Estimates from a network trained on simulations for known or invented materials (not first-principles results)

[ML-r2SCAN meta-GGA] Sc2Ta3Ge4 [Pnma], (100) surface: work function = 3.54 eV
[ML-r2SCAN meta-GGA] Tl2Ca4Te5 [P-3m1] (remark: without LO-TO splitting): maximum zone-center phonon frequency (no LO-TO splitting) = 207 cm^-1
[ML-r2SCAN meta-GGA] La3Co4P4 [Immm], (001) facet: surface formation energy = 1.22 J m-2
[ML-r2SCAN meta-GGA] WAgP2 [P-62m] (remark: without LO-TO splitting): maximum zone-center phonon frequency (no LO-TO splitting) = 443 cm^-1